Machine-learning estimates, not calculations

* Cs2S (001) [Pnma] covered by Cu3Sn (001) [Pmmn]: estimated r2SCAN+rVV10 (remark: this method failed a lab check: work of separation) work of separation W_sep 0.69 J/m²
* WB2 (0001) [P6_3/mmc] covered by AlB2 (10-11) [P6/mmm]: estimated r2SCAN+rVV10 work of separation W_sep 5.27 J/m²
* P21/c MoO2(100) on I4/mmm In(101): estimated r2SCAN+rVV10 work of separation W_sep 0.88 J/m²
* Imma Zn2SnO4(101) [spinel (111)] on F-43m SiC(111)B: estimated r2SCAN+rVV10 work of separation W_sep 2.78 J/m²
* CdS (0001)A [P6_3mc] covered by NaYS2 (0001) [R-3m]: estimated r2SCAN+rVV10 work of separation W_sep 0.74 J/m²
* V2GaC (0001) [P6_3/mmc] covered by Pt2Si (100) [I4/mmm]: estimated r2SCAN+rVV10 work of separation W_sep 4.67 J/m²
* Fd-3m Bi2Ir2O7(110) on Cmc21 BaZnF4(010): estimated r2SCAN+rVV10 (remark: this method failed a lab check: work of separation) work of separation W_sep 0.68 J/m²
* Au (111)–anti-CdI2-type Ta2C (0001) interface: estimated r2SCAN+rVV10 (remark: this method has passed no lab check, and failed one on pairs that react) work of separation W_sep 4.14 J/m²
* NiF2 (110) [P4_2/mnm] covered by P (010) [Cmce]: estimated r2SCAN+rVV10 work of separation W_sep 0.32 J/m²
* Fm-3m ScB12(110) on I4/m Hf5Te4(100): estimated r2SCAN+rVV10 work of separation W_sep 1.48 J/m²
* Al3Sc (111)–β-NaFeO2-type LiGaO2 (010) interface: estimated r2SCAN+rVV10 (remark: this method failed a lab check: a work of adhesion's change between two substrates) work of separation W_sep 1.78 J/m²
* MoO2 (010) [P2_1/c] covered by Ir2P (100) [Fm-3m]: estimated r2SCAN+rVV10 work of separation W_sep 2.39 J/m²